# A fitted model's guesses (not simulated directly)

When La$_8$NiSn$_9$Ge$_3$Au$_3$ (Fmmm) is calculated with ML-r²SCAN, the formation energy is -0.80 eV/atom.
When Y$_4$Mn$_5$ZrO$_{15}$ (P1) is calculated with ML-r²SCAN+U, the formation energy is -3.02 eV/atom.
We ran ML-r²SCAN on RhPtCu3 (C2/m) and found that its formation energy is -0.05 eV/atom.
We ran ML-r²SCAN on Rb$_3$OsH$_7$ (P4$_2$/mnm) and found that its formation energy is -0.32 eV/atom.